Machine-learning estimates, not calculations

YGa₂(101̄1)/Ni₃Sn₄(100) interface by estimated r²SCAN+rVV10 -> work of separation 2.7 J/m²
Fm-3m Cs2PtCl6(110) on Fd-3m Y2Ti2O7(110) by estimated r²SCAN+rVV10 -> work of separation 0.32 J/m²
Pm-3m SrHg(111) on Fm-3m Pd(110) by estimated r²SCAN+rVV10 -> work of separation 2.88 J/m²
LaH₂(111)/Cu₃Sn(001) interface by estimated r²SCAN+rVV10 -> work of separation 1.62 J/m²